Calculated results with some random noise added

| Compound | Case | Theory | Association energy for Ga_Si(-1) + C_i(0) → Ga_Si–C_i(-1) [eV] |
|---|---|---|---|
| 4H-SiC | Ga on Si's site next to interstitial C | approximate HSE06 | 0.47 |